Output of a DFT surrogate for possibly hypothetical materials.

Calculations on the samarium ruthenium boride SmRu$_3$B$_2$ (#191) with ML-r2SCAN yield a plasma energy ħω_p of 4.49 eV. Calculations on Sc$_2$ZnNi$_{12}$Pd$_4$Ru$_3$ (#129) with ML-r2SCAN yield a plasma energy ħω_p of 3.30 eV. With ML-r2SCAN, we obtain for intermetallic Mn$_5$Ga$_6$Ni$_{26}$ (#143) a plasma energy ħω_p of 3.25 eV. With ML-r2SCAN, we obtain for intermetallic ScPdPt$_3$Au$_2$ (#166) a plasma energy ħω_p of 4.43 eV. Calculations on HfZn2B2 (I4/mmm) with ML-r2SCAN yield a plasma energy ħω_p of 4.97 eV. With ML-r2SCAN, we obtain for Ru6Pb3W5Au5 (Immm) a plasma energy ħω_p of 3.23 eV. With ML-r2SCAN, we obtain for the niobium chromium gallium carbide NbCrGaC (#187) a plasma energy ħω_p of 2.65 eV. Calculations on the aluminum gallium nickel boride Al$_8$GaNi$_5$B$_{17}$ (#107) with ML-r2SCAN yield a plasma energy ħω_p of 2.93 eV. Calculations on intermetallic ScPtAl (#62) with ML-PBEsol, from the Fermi surface yield an average Drude plasma frequency of 3.65 eV. Calculations on intermetallic CoNi$_3$Ir$_2$ (#70) with ML-r2SCAN yield a plasma energy ħω_p of 3.87 eV. Calculations on intermetallic Ta$_6$NbW (#65) with ML-r2SCAN yield a plasma energy ħω_p of 7.15 eV. With ML-r2SCAN, we obtain for the strontium rhodium boride Sr$_3$Rh$_7$B$_2$ (#166) a plasma energy ħω_p of 3.28 eV. With ML-r2SCAN, we obtain for Ti2W4Al3C3 (P4/m) a plasma energy ħω_p of 3.34 eV. Calculations on the scandium cobalt silicide ScCoSi (#62) with ML-r2SCAN, from the Fermi surface yield an average Drude plasma frequency of 1.75 eV. With ML-r2SCAN, we obtain for Ti$_3$Ga$_3$Fe$_5$CoIrRu$_3$ (#160) a plasma energy ħω_p of 1.92 eV. Calculations on Mg2IrTl3 (P63/mmc) with ML-r2SCAN yield a plasma energy ħω_p of 4.28 eV. Calculations on intermetallic La$_4$RhIn$_{12}$ (#229) with ML-r2SCAN yield a plasma energy ħω_p of 3.36 eV. Calculations on the scandium silver bismuth arsenide Sc$_{24}$Ag$_3$Bi$_6$As$_2$ (#189) with ML-r2SCAN yield a plasma energy ħω_p of 1.63 eV. With ML-r2SCAN, we obtain for intermetallic TiFeNiAl (#216) a plasma energy ħω_p of 3.60 eV. Calculations on intermetallic SrAl$_2$ (#141) with ML-r2SCAN yield a plasma energy ħω_p of 3.57 eV. Calculations on Mn2Nb6InGaPt3W7 (C2/m) with ML-r2SCAN yield a plasma energy ħω_p of 2.53 eV. Calculations on La2AgCu4Ge3 (P-4m2) with ML-r2SCAN yield a plasma energy ħω_p of 3.94 eV. Calculations on intermetallic Ca$_2$Sn$_3$Bi$_3$ (#189) with ML-r2SCAN+rVV10 yield a plasma energy ħω_p of 3.48 eV. With ML-r2SCAN+rVV10, we obtain for Ba4CdAg4AuCl10 (C2) a plasma energy ħω_p of 1.58 eV.